Q: What does ML-r2SCAN meta-GGA give for AuFeHfSc in P4mm?
A: The highest plasma frequency is 4.92 eV.

Task: estimate the ML-r2SCAN meta-GGA result for SmMg3Ge13Ru8 in F-43m.
Answer: interband ε2 (1.5 eV) 13.7

Q: What does ML-r2SCAN+rVV10 give for Ag<sub>2</sub>Si<sub>3</sub>Se<sub>8</sub> in P6<sub>3</sub>/m?
A: The cohesive energy with spin-orbit coupling is 3.48 eV/atom.

Q: What does ML-r2SCANh give for NiMg<sub>7</sub>Hg<sub>8</sub>O<sub>16</sub> in C2/m?
A: The largest atomic moment is 1.72 μB.

Q: What does ML-r2SCAN meta-GGA give for LaZn2B in P6222?
A: The interband ε2 (5 eV) is 7.50.

Task: estimate the ML-r2SCAN meta-GGA result for AgIr<sub>2</sub>CoZn<sub>4</sub> in R-3m.
Answer: interband ε2 (1.25 eV) 34.8

Q: What does ML-r2SCAN meta-GGA give for Al3Co5P4 in Pm?
A: The elastic constant (C11) is 322 GPa.

Task: estimate the ML-r2SCAN meta-GGA result for Ni<sub>4</sub>VAl<sub>5</sub> in P4/m.
Answer: cohesive energy 4.59 eV/atom

Task: estimate the ML-r2SCAN meta-GGA result for Sr2Sc2MnGePt4 in C2/c.
Answer: daylight through a 10 nm film 32.1 %

Q: What does ML-r2SCAN meta-GGA give for Sc3Zn4Cu2Pd12 in P4/mmm?
A: The mean interband ε2 from 800 to 2500 nm is 36.8.

Task: estimate the ML-r2SCAN meta-GGA result for Tm2C2Te in C2/c.
Answer: resistivity times mean free path 47.7 ×10⁻¹⁶ Ω m²

Task: estimate the ML-r2SCAN meta-GGA result for Al5Cr27Cu3Pd in Pbam.
Answer: lead of parallel spins over the best other order -258 meV per magnetic atom

Task: estimate the ML-r2SCAN+rVV10 shifted to the HSE06 gap result for Rb<sub>8</sub>OBr<sub>3</sub>Cl<sub>3</sub> in R-3m.
Answer: refractive index at long wavelengths 1.553

Task: estimate the ML-r2SCAN+SOC result for Ag<sub>3</sub>Ni<sub>2</sub>Ta<sub>2</sub>K<sub>9</sub>O<sub>29</sub> in Pmm2.
Answer: r2SCAN gap with the coupling 0.90 eV

Task: estimate the ML-r2SCAN meta-GGA result for Fe<sub>2</sub>CaS<sub>3</sub> in Pm.
Answer: mean sound speed 2.70 km/s

Q: What does ML-r2SCAN meta-GGA give for Zn<sub>3</sub>NiY<sub>10</sub> in P6<sub>3</sub>/mmc?
A: The mean interband ε2 from 800 to 2500 nm is 38.7.

Task: estimate the ML-r2SCAN meta-GGA result for Y4Mg2Ag4Pt13 in P-4m2.
Answer: interband ε2 (1.25 eV) 30.8

Q: What does ML-r2SCAN meta-GGA give for NiCu<sub>2</sub>FeCrBa<sub>4</sub> in Pm?
A: The resistivity times mean free path along best axis is 33.3 ×10⁻¹⁶ Ω m².

Task: estimate the ML-r2SCAN meta-GGA result for BiNiBa<sub>2</sub>O<sub>6</sub> in R-3m.
Answer: estimated least direct gap 0.46 eV

Q: What does ML-r2SCAN+rVV10 and r2SCAN give for Zn<sub>3</sub>Sr<sub>3</sub>Se<sub>2</sub>S<sub>4</sub> in Pmn2<sub>1</sub>?
A: The largest longitudinal e is 0.21 C/m².

Q: What does ML-r2SCAN+SOC give for MgSrSe<sub>2</sub> in Cmcm?
A: The valence spin splitting is 0.00 meV.

Task: estimate the ML-r2SCAN with HSE06's shift result for amorphous Zn46Bi34W20 oxide (remark: a learned potential made the glass; this method failed a lab check).
Answer: refractive index at 633 nm 2.166

Task: estimate the ML-r2SCAN+rVV10 result for Zn<sub>4</sub>Be<sub>4</sub>Te<sub>3</sub>Se<sub>3</sub>S<sub>2</sub> in P-1.
Answer: estimated least direct gap with spin-orbit coupling 2.46 eV

Task: estimate the ML-r2SCAN meta-GGA result for ZnBi4O7 in C2/c (at 300 K).
Answer: frequency below which heat is carried (50%) 32.9 cm-1

Q: What does ML-r2SCAN+rVV10 give for VBa<sub>2</sub>K<sub>2</sub>PS<sub>8</sub> in P1?
A: The elastic constant (C12) is 15 GPa.

Q: What does ML-r2SCAN+U give for FeMg<sub>7</sub>GeO<sub>9</sub> in I4<sub>1</sub>22?
A: The estimated least direct gap is 2.20 eV.

Q: What does ML-r2SCAN meta-GGA give for InTi<sub>5</sub>Sb<sub>6</sub> in Cmmm?
A: The mean interband ε2 from 800 to 2500 nm is 28.7.

Q: What does ML-r2SCAN meta-GGA give for CuFeAl<sub>5</sub>TiCa in Cm?
A: The spin polarisation at Fermi level is -4 %.

Task: estimate the ML-r2SCAN meta-GGA result for Au<sub>9</sub>Mn<sub>2</sub>Ba in P6/mmm.
Answer: permittivity at 633 nm (ε1) -7.0

Q: What does ML-r2SCAN with HSE06 band edges give for a Rb monovacancy in Li<sub>3</sub>RbSe<sub>2</sub> in C2/m (remark: further charges may be stable)?
A: The transition level below conduction band (0/-1) is 2.99 eV.

Q: What does ML-r2SCAN meta-GGA give for AgTe<sub>2</sub>O<sub>6</sub> in P-31m?
A: The cohesive energy with spin-orbit coupling is 3.39 eV/atom.

Q: What does ML-r2SCAN meta-GGA give for Ir<sub>2</sub>Pd<sub>8</sub>B in C2/m?
A: The resistivity times mean free path along best axis is 9.7 ×10⁻¹⁶ Ω m².